Crystal  Space group  System  Functional  Remark  (0/−) thermodynamic transition level above the valence band edge [eV]
GeS2  P42/nmc  Be on S's site  ML-hybrid DFT (HSE06)  further charges may be stable  1.6
arsenic  P1̄, No. 2  Si at a substitutional site (Si_As)  ML-hybrid DFT (HSE06)  further charges may be stable  0.4
Mg₃B₂N₄  P6̄, No. 174  native N interstitial (Nᵢ)  ML-r2SCAN with HSE06 band edges  further charges may be stable  1.6
ZnGaON  Pca2₁, No. 29  Ge substituting for N (Ge_N)  ML-r2SCAN with HSE06 band edges  further charges may be stable  2.1
lanthanum diselenide  P2₁/c, No. 14  As substituting for Se (As_Se)  ML-r2SCAN+rVV10 with HSE06 band edges  further charges may be stable  0.0
C₈H₈O₂  P2₁/c, No. 14  vacancy on the H sublattice (V_H)  ML-hybrid DFT (HSE06)  further charges may be stable  2.2
RbCu₂VS₄  Ama2, No. 40  N substituting for S (N_S)  ML-hybrid DFT (HSE06)  further charges may be stable  0.6
Sr₂AlGeP  P2₁/m, No. 11  B substituting for Ge (B_Ge)  ML-hybrid DFT (HSE06)  further charges may be stable  0.3
InVO4  Cmcm  N on O's site  ML-hybrid DFT (HSE06)  further charges may be stable  2.3
CaSnF6  R-3  interstitial F  ML-hybrid DFT (HSE06)  further charges may be stable  2.9
triclinic dimagnesium diborate  -  Li substituting for Mg (Li_Mg)  ML-hybrid DFT (HSE06)  further charges may be stable  0.9
Ba₅Sb₄O₁₅  P3̄m1, No. 164  Mo substituting for Sb (Mo_Sb)  ML-r2SCAN with HSE06 band edges  further charges may be stable  3.5